# Surrogate-model predictions for known or invented materials (not simulated directly)

crystal; space group; system; method; result
MgCa2As2; Cmc21; (130) slab; ML-RPBE; hydrogen adsorption energy calculated with the RPBE functional 0.71 eV
Hf9Mg5N14; C2/m; (310) slab; an ML model of the study of adsorption in HSE06+D4 (starting from r²SCAN's structures); O* adsorption energy ΔE_ads (hybrid DFT, HSE06+D4) -0.58 eV
Al2InScO6; Pna21; (110) slab; ML-RPBE; nitrogen adsorption energy calculated with the RPBE functional 1.78 eV
Co3IrAlSi3; R3; (10-11) surface; ML-RPBE; ΔE_CO* (RPBE) -1.83 eV
MgGeP2; P-4m2; (114) surface; ML-RPBE; nitrogen adsorption energy calculated with the RPBE functional 0.51 eV
Ta2NbGe4Ir4Rh; C2/c; (010) slab; ML-r²SCAN; r2SCAN-calculated hydrogen adsorption energy ΔE_H -0.73 eV
Co3Ta4; P6/mmm; (10-11) slab; ML-r²SCAN; r2SCAN-calculated sulfur adsorption energy ΔE_S -3.48 eV
Al6CuLa; P4/mmm; (112) slab; ML-RPBE; oxygen adsorption energy calculated with the RPBE functional -1.60 eV
SnCuPdRh; F-43m; (210) slab; ML-r²SCAN; *CO adsorption energy ΔE from r2SCAN -1.87 eV
TiFe5; Cmmm; (010) surface; ML-BEEF-vdW, on RPBE's structures; E_ads(S) from BEEF-vdW -2.76 eV
Zn4IrC3; R-3m; (01-18) slab; an ML model of the study of adsorption in HSE06+D4 (starting from r²SCAN's structures); O* adsorption energy ΔE_ads (hybrid DFT, HSE06+D4) 0.22 eV
GaZr2Sb3; P-4m2; (113) slab; an ML model of the study of adsorption in HSE06 (starting from r²SCAN's structures); HSE06 adsorption energy of F -1.81 eV
Br11Si5; Pm-3m; (110) slab; an ML model of the study of adsorption in HSE06+D4 (starting from r²SCAN's structures); adsorption energy E_ads of CO calculated using HSE06 with the D4 dispersion correction -0.39 eV
Mo4In2Ru3Co3; P4/mmm; (001) slab; ML-BEEF-vdW, on RPBE's structures; E_ads(N) from BEEF-vdW 0.22 eV
TaSrC2; R-3m; (10-14) slab; an ML model of the study of adsorption in HSE06 (starting from r²SCAN's structures); HSE06 adsorption energy of NH3 -1.02 eV
Sn2Au4Sr3; C2/m; (001) slab; an ML model of the study of adsorption in HSE06+D4 (starting from r²SCAN's structures); adsorption energy E_ads of NH3 calculated using HSE06 with the D4 dispersion correction -0.83 eV
InCu2Lu2; P4/mbm; (210) slab; ML-RPBE; hydrogen adsorption energy calculated with the RPBE functional -0.63 eV
V2HfN4; Cmcm; (112) slab; ML-RPBE; hydrogen adsorption energy calculated with the RPBE functional -0.71 eV
Sb6GeAl; P4/mmm; (112) slab; ML-r²SCAN; r2SCAN-calculated hydrogen adsorption energy ΔE_H -0.04 eV
AlGaFe; P4/nmm; (101) slab; an ML model of the study of adsorption in HSE06+D4 (starting from r²SCAN's structures); H* adsorption energy ΔE_ads (hybrid DFT, HSE06+D4) -0.65 eV
CuSbSe; P213; (110) surface; ML-BEEF-vdW, on RPBE's structures; E_ads(H) from BEEF-vdW 0.28 eV
SnYFe; P63/mmc; (0001) slab; ML-BEEF-vdW, on RPBE's structures; E_ads(C) from BEEF-vdW 1.99 eV
Mg2Cd2Te2Se3; P1; (100) surface; ML-r²SCAN; r2SCAN-calculated hydrogen adsorption energy ΔE_H 0.84 eV
TaZr3S4; Pm-3m; (100) slab; an ML model of the study of adsorption in HSE06 (starting from r²SCAN's structures); HSE06 adsorption energy of N -1.06 eV
HgPt8BaSi8; P1; (011) slab; an ML model of the study of adsorption in HSE06 (starting from r²SCAN's structures); HSE06 adsorption energy of N -0.36 eV
Al3Cu2Ni; R-3m; (0001) slab; ML-BEEF-vdW, on RPBE's structures; E_ads(O) from BEEF-vdW -1.07 eV
Ta12Te14Mo9S28; R3; (22-43) surface; ML-RPBE; nitrogen adsorption energy calculated with the RPBE functional 0.25 eV
InSc3Se6; P2/c; (010) slab; ML-RPBE; ΔE_OH* (RPBE) 0.18 eV
Al4Co5Mn; P4/mmm; (110) slab; ML-r²SCAN; r2SCAN-calculated nitrogen adsorption energy ΔE_N -1.19 eV
NiHf3N; Cmcm; (001) slab; ML-RPBE; ΔE_CO* (RPBE) -2.80 eV
Re2Sb4O13; I4132; (310) slab; ML-RPBE; nitrogen adsorption energy calculated with the RPBE functional 2.16 eV
Cu5Pt6As; C2/m; (201) slab; an ML model of the study of adsorption in HSE06+D4 (starting from r²SCAN's structures); C* adsorption energy ΔE_ads (hybrid DFT, HSE06+D4) 2.57 eV